Predictions of a model fitted to DFT for real and hypothetical materials (not calculations)

Sb2PdN3Si4 (P-4m2); ML-DFT (r2SCAN); shear wave velocity: 2.91 km/s